Approximate values from a learned model (not simulated directly):

the AlₓGa₁₋ₓN (x = 0.6875)/InₓGa₁₋ₓN (x = 0.125) interface, (0001) orientation, at the in-plane lattice constant of Cd₀.₁₂₅Zn₀.₈₇₅O was studied in ML-HSE06 + SOC (remark: this method failed a lab check), where its conduction band offset of In₀.₁₂₅Ga₀.₈₇₅N with respect to Al₀.₆₈₇₅Ga₀.₃₁₂₅N equals -1.04 eV.
Within ML-r²SCAN, a Fe₃Si electrode on ZrO₂ (remark: a learned potential made the glass; this method failed a lab check) is found to have a gate electrode EWF of 4.26 eV.
Within ML-r2SCAN+rVV10, a film of SrBi₂O₄(100) on FeBO₃(0001) (remark: this method failed a lab check) is found to have a work of separation per unit area of 0.46 J m-2.
amorphous La70Pb30 oxide was studied in ML-r2SCAN+rVV10 (remark: a learned potential made the glass), where its density (d) equals 6.81 g/cm³.
Within ML-r²SCAN, a neutral N-site vacancy (VN) in Hf₆RuN [P-1, triclinic] (N-rich) is found to have a defect formation enthalpy ΔHf of 4.11 eV.
Within ML-r²SCAN, a Sc electrode on ZrO₂ (remark: a learned potential made the glass; this method failed a lab check) is found to have a gate electrode EWF of 3.59 eV.
non-crystalline AsSbTeSe (atomic ratio As:Sb:Te:Se = 51:11:23:15) was studied in ML-r2SCAN with HSE06's shift (remark: a learned potential made the glass; this method failed a lab check), where its predicted Tauc gap energy ET equals 0.77 eV.
Within ML-r²SCAN, Zr₂Zn₃ [Fdd2, orthorhombic] is found to have a ρ(300 K) of 81 μΩ cm.
C12H13NO5 [P-1] (at 300 K) was studied in ML-r2SCAN+rVV10, where its lattice contribution to thermal conductivity in the isotopically pure limit equals 1.57 W m⁻¹ K⁻¹.
the AlAs₁₋ₓSbₓ (x = 0.3125)/InₓGa₁₋ₓAs (x = 0.3125) interface, (001) orientation, at the in-plane lattice constant of InP was studied in ML-HSE06 + SOC (remark: this method failed a lab check), where its conduction band offset of In₀.₃₁₂₅Ga₀.₆₈₇₅As with respect to AlAs₀.₆₈₇₅Sb₀.₃₁₂₅ equals -0.73 eV.
Within ML-r2SCAN+rVV10, the VGeTe₃ homobilayer (remark: this method failed a lab check) is found to have a separation energy per unit area of 0.299 J m-2.
Within ML-r²SCAN, the Li₆PdZn₂(10-11) surface [R-3m, rhombohedral] is found to have a work function Φ of 2.89 eV.
BaMn₃S₄ [P2/c, monoclinic] was studied in ML-r²SCAN, where its predicted VBM–CBM gap equals 1.75 eV.
bilayer ZnBr2 (group 166) was studied in ML-r2SCAN+rVV10 (remark: this method failed a lab check), where its separation energy per unit area equals 0.189 J m-2.
Within ML-r²SCAN, one antimony and one iridium atom with their lattice sites swapped in LaIr₂Sb [P6₂22, hexagonal] (charge: 0) is found to have a formation energy of a pair of neighbouring anti-site defects of 2.07 eV.
Within ML-r²SCAN, the (001) surface of TlGaSe2 [C2/c] is found to have an ionization potential of 5.54 eV.
Within ML-HSE06, TlScS₂ [R-3m, rhombohedral] is found to have a clamped-ion dielectric permittivity ε(∞) of 7.46.
non-crystalline Hf₂₂.₄Zr₁₁.₂Mg₃.₆Sr₂.₈O₃₂.₄N₂₇.₆ was studied in ML-r2SCAN+rVV10 (remark: a learned potential made the glass), where its energy of formation from the elements equals -2.69 eV/atom.
DyWB4 [Pbam] was studied in ML-r²SCAN, where its directionally averaged lattice thermal conductivity κl at 300 K for a monoisotopic composition (Peierls–Boltzmann equation, r2SCAN) equals 40 W m⁻¹ K⁻¹.
Within ML-r²SCAN, Ba7Mg4Al4Ag4Pt4 [P4/mmm] is found to have an intraband plasma frequency of 2.58 eV.
the Ni(B) alloy at 400 K was studied in ML-r²SCAN, where its free energy of solute segregation to grain boundaries equals -1.62 eV.
Within ML-r²SCAN, a-CoAlSi (atomic ratio Co:Al:Si = 85:11:4) (remark: a learned potential made the glass) is found to have a density (d) of 8.02 g/cm³.
NaBa₃RuO₆ [R-3c, rhombohedral] (300 K) was studied in ML-r²SCAN, where its lattice contribution to thermal conductivity in the isotopically pure limit equals 4.2 W m⁻¹ K⁻¹.
CaZr5AlGe2As3 [P31m] was studied in ML-r²SCAN, where its formation enthalpy equals -1.05 eV/atom.